an As(0001) contact to monolayer PtS$_{2}$ was studied in ML-r²SCAN+rVV10, where its unrelaxed work of adhesion equals 0.28 J/m2.
Within ML-r²SCAN+rVV10, Sr(111)/FeB-type HfSi(210) (remark: this method failed a lab check) is found to have an ideal work of separation of 1.60 J/m2.
Within ML-HSE06, (GdO)(PF5)(PF6) (P1) is found to have an estimated energy band gap of 8.13 eV.
NbTa$_{2}$ (No. 129) was studied in ML-r²SCAN+rVV10, where its α$_{V}$/3 at room temperature equals 6.6 ppm/K.
a Ba$_{2}$O$_{4}$Ru(100) slab (No. 61) (from the bulk band edges) was studied in ML-r2SCAN, where its ionization energy equals 2.91 eV.
Within ML-r²SCAN+rVV10, amorphous In55Ge19W15Al11 oxide (remark: a learned potential made the glass) is found to have a formation energy of -2.01 eV per atom.
Within ML-r2SCAN, HfN$_{2}$Zr$_{2}$ (No. 157) is found to have a bulk modulus B of 207 GPa.
ZnPtF$_{6}$(01-12)/MgAl$_{2}$C$_{2}$(10-11) was studied in ML-r²SCAN+rVV10 with HSE06 band edges, where its valence band offset (ZnPtF$_{6}$ relative to MgAl$_{2}$C$_{2}$) equals -2.96 eV.
Within ML-r²SCAN+rVV10 with HSE06 band edges, C on As's site in InAsTe3 (R3m) (in the growth that favours it most) (remark: further charges may be stable) is found to have an E$_{form}$ (E$_{F}$ at midgap) of 2.85 eV.
Within ML-r2SCAN, a crystalline TaZrN$_{2}$ electrode on Al$_{2}$O$_{3}$ (remark: a learned potential made the glass) is found to have an unrelaxed W$_{sep}$ of 1.06 J/m2.
Within ML-r²SCAN+rVV10, a Cd$_{13}$S$_{12}$Se(4-1-32) slab (No. 148) is found to have a surface formation energy of 0.61 J/m2.
Within ML-r²SCAN with hybrid band edges, Mg$_{0.6}$Ge$_{0.4}$O$_{1.2}$ on 4H-SiC (remark: a learned potential made the glass; this method failed a lab check) is found to have an electron barrier height of -0.04 eV.
Within ML-r²SCAN+rVV10, a Br$_{6}$HfNa$_{2}$(101) slab (No. 136) is found to have an ionization energy of 7.00 eV.
Within ML-r²SCAN+rVV10, Ba$_{2}$GeS$_{5}$Y (No. 36) is found to have an estimated energy band gap of 0.00 eV.
CdSe(000-1) with a TiPdGe overlayer was studied in ML-r2SCAN, where its energy per unit interface area equals 0.23 J/m2.
Within ML-r2SCAN, TaCoRhGa (I-4m2) is found to have a plasma energy of 2.15 eV.
Within ML-HSE06, In$_{3}$PS$_{2}$ (No. 71) is found to have an estimated energy band gap of 0.00 eV.
Within ML-r²SCAN+rVV10, Ra2OI2 (Ibam) (remark: without LO-TO splitting) is found to have a highest optical phonon frequency at Γ of 350 cm^-1.
Substitutional arsenic on the selenium site in Pt$_{2}$RbSe$_{3}$ (No. 166) was studied in ML-r²SCAN with HSE06 band edges (remark: further charges may be stable), where its (1+/0) CTL above the VBM equals 0.31 eV.
Within ML-r²SCAN with HSE06 band edges, an oxygen self-interstitial in CaO$_{4}$Te (No. 88) (remark: further charges may be stable) is found to have a (1+/0) CTL above the VBM of 1.78 eV.
a C$_{9}$H$_{15}$N$_{3}$O(01-1) slab (No. 2) (from the bulk band edges) was studied in ML-HSE06, where its ionization energy equals 5.82 eV.
S$_{4}$SrTb$_{2}$ (No. 122) was studied in ML-r2SCAN, where its bulk modulus B equals 71 GPa.
The interchange of one Er atom and one V atom in ErV3O9 (C2/c) (charge: 0) was studied in ML-r²SCAN+U, where its formation energy of a close antisite pair equals 3.42 eV.
Ge$_{2}$NiSb$_{2}$Zr (No. 99) was studied in ML-r2SCAN, where its plasma energy equals 4.06 eV.